Predictions of a model fitted to DFT for known or invented materials (not first-principles results).

FePt/ZnO(10-10) metal-semiconductor junction; ML-r2SCAN with HSE06 band edges (remark: this method failed a lab check); n-SBH 0.2 eV
HgCdPCl (space group Pna2_1); ML-r2SCAN+rVV10; predicted band gap 2.1 eV
Cd2ZnInGaAs2O2S (space group Cm); ML-r²SCAN; K_0 77 GPa
melt-quenched amorphous (Al0.51In0.49)2O3; ML-r2SCAN+rVV10 (remark: a learned potential made the glass); Young's modulus of elasticity 124 GPa
Rh (space group Fm-3m), dilute solid solution of niobium; ML-r²SCAN; enthalpy of solution from the pure element -2.0 eV
Na3ZnIn3Ge2 (space group P-62m); ML-r²SCAN; bare plasma frequency ω_pl 3.6 eV
GeAs3Ir2C9O15 (space group Pmm2); ML-r2SCAN+rVV10; predicted band gap 0.1 eV
KGa4O6 (space group P4/nmm); ML-r2SCAN, quasi-harmonic to first order; direction-averaged linear expansion coefficient α_L(300 K) computed with the r2SCAN functional 10 10⁻⁶/K
YFe4SiGe3 (space group Cmmm); ML-r²SCAN; K_0 118 GPa
GaAlS3(010) slab (space group Cm); ML-r2SCAN+rVV10; E_vac − E_VBM 6.5 eV
brookite-structured TiO2(001) covered by Cu(111); ML-r2SCAN+rVV10 with HSE06 band edges; n-SBH 0.5 eV
BiVO3(SeO3) (space group P-1); ML-r²SCAN; K_0 60 GPa